Properties predicted by machine learning for known or invented materials (not simulated directly).

crystal & symmetry & method & result \\
\hline
monoclinic FrNbOBr₄ & C2 & ML-r²SCAN+rVV10 & predicted bandgap volume deformation potential α_V 0.87 eV \\
orthorhombic BeB₂ON₂ & Cmc2₁ & ML-r2SCAN & E_coh with spin-orbit coupling 6.44 eV per atom \\